Machine-learned estimates follow: all values approximate what the named method would give, and none is a calculation or measurement. Some random noise has been added.

Within estimated r2SCAN+rVV10, the relaxed work of separation (impurity left on the energetically preferred surface) for In(101) in contact with VC(110) (rock salt structure) across an interface containing B at a dose of 2.8e14 cm^-2 (remark: this method has passed no lab check, and failed one on pairs that react) comes to 1.8 J/m2.
For the Pd(111)-on-corundum-type In2O3(11-20) interface carrying S at 0.21 monolayer coverage (remark: not checked against measurements), we find the estimated r2SCAN relaxed separation work to be about 0.4 J/m².
For the product of the S interstitial falling into the V_Al defect in zinc-blende AlAs, we find the estimated HSE06 pair binding energy (neutral charge states, negative if unbound) to be 2.8 eV.
We report the estimated r2SCAN segregation energy (final minus initial energy as the dopant leaves the semiconductor interior for the best interface site) for the Ni_i defect at the interface between Er3Si5 and Si(110) (remark: an idealized interface) as about -2.42 eV.
What does estimated HSE06 give for the pair stabilization energy (energy saved by combining two neutral defects into a neutral complex) of the nearest-neighbour pair of interstitial Nb and one Sb atom in place of a host Si atom in 3C-SiC? 0.6 eV.
In the estimated HSE06 description of one Ru atom in an interstitial position in the first coordination shell of Mo substituting for In in In0.5Ga0.5As, with In and Ga in alternate (001) planes (the real alloy is mostly random), the defect binding energy (pair and separate parts all uncharged, positive means bound) is about 1.36 eV.
In estimated r2SCAN, the segregation energy (negative when the best interface site is more stable than a site inside the semiconductor) associated with Li at an interstitial site located at the Si(110)/HfW2 (relaxed from COD 1538989) boundary (remark: an idealized interface) is about -0.14 eV.
Estimated HSE06 puts the interstitial binding energy (relative to the existing neutral cluster and a distant neutral interstitial, positive if bound) for a single Mo interstitial trapped by a single ZnV defect in Si at 2.69 eV.
Note on the nearest-neighbour pair of O at a site normally held by Te and Au at an interstitial site in zinc-blende CdTe: neutral-state binding energy with estimated HSE06 is 0.4 eV.
Modelling a film of Rh(111) on LaPO4(010) (monazite structure) with Mn at a dose of 1.3e15 cm^-2 at the interface (remark: this method failed a lab check: a work of adhesion's change between two substrates) with estimated r2SCAN+rVV10, one finds that the film-substrate work of separation (including relaxation, with the impurity remaining on the surface where it is more stable) is about 1.1 J/m2.
For a system consisting of Mo(110) on V-ended V3Si(001) (A15 structure) with C at 0.42 monolayer coverage where the two meet (remark: this method has passed no lab check, and failed one on pairs that react), the estimated r2SCAN+rVV10 relaxed separation work is 4.6 J/m2.
